# Values estimated by a neural network

We ran ML-r2SCAN on orthorhombic Hf₄IrZn in Imm2 and found that its bulk elastic modulus is 138 GPa. We ran ML-r2SCAN on neutral V_Co in orthorhombic GaCoB₃ in Cmcm (Co-rich growth conditions) and found that its E_f is 1.68 eV. When monoclinic C₁₆H₂₀N₂O₂ in P2/m is calculated with ML-r2SCAN (remark: without LO-TO splitting), the highest optical phonon frequency at Γ is 3239 cm⁻¹. We ran ML-HSE06 on amorphous Al54Mg22Ta14Si10 oxide (remark: a learned potential made the glass) and found that its estimated E_gap (incl. tail states) is 5.21 eV. When non-crystalline Al₄₀N₄₇H₁₃ (at.%, 2.984 g/cm3) is calculated with ML-r2SCAN+rVV10 (remark: a learned potential made the glass), the Young's modulus is 333 GPa. We ran ML-r2SCAN with HSE06 band edges on Al_Ge in monoclinic ordered ZnGeAs₀.₅P₁.₅ in C2 (optimal growth conditions for forming the defect) (remark: further charges may be stable) and found that its defect formation energy E^f for a mid-gap Fermi level is -0.17 eV. When amorphous SiO2/HfO2 with an oxide layer of 75% U and 25% Pb is calculated with ML-r2SCAN (remark: a learned potential made the glass; this method failed a lab check; the HfO2 is largely crystalline), the threshold voltage shift is -0.341 V. We ran ML-r2SCAN+rVV10 on ZnAl₂Te₄(100) [I4̄] on PtAs₂(100) [Pa3̄] (remark: this method failed a lab check) and found that its interfacial work of separation is 0.67 J/m^2. When trigonal Si₅O(AsO₄)₆ (101̄0) in P3̄1c (from the bulk band edges) is calculated with ML-HSE06, the ionization potential (IP) is 10.70 eV. We ran ML-PBEsol on the (111) surface of Ba2MgWSe6 in Fm-3m and found that its γ_surf is 0.39 J/m^2. We ran ML-r2SCAN on orthorhombic CdCu₂Zn₁₀ in Fmmm and found that its bulk elastic modulus is 97 GPa. We ran ML-r2SCAN on a-Fe₈₄Hf₁₆ (at.%) (remark: a learned potential made the glass) and found that its mass density ρm is 9.37 g/cm³. We ran ML-r2SCAN, from the Fermi surface on Ba2Zn13Au14 in C2/m and found that its direction-averaged plasma frequency is 4.48 eV. When a Na(100) [Im3̄m]/MgF₂(100) [P4₂/mnm] Schottky contact is calculated with ML-r2SCAN+rVV10 with HSE06 band edges (remark: this method failed a lab check), the barrier height ΦBn is 1.21 eV. We ran ML-r2SCAN+rVV10 with HSE06 band edges on the PtS₂ monolayer/ZrSiSe interface (remark: this method failed a lab check) and found that its barrier height ΦBn is 0.79 eV. When orthorhombic Cs₂As₃ in Fmmm is calculated with ML-r2SCAN+rVV10, the effective mass of electrons is 0.80 m₀.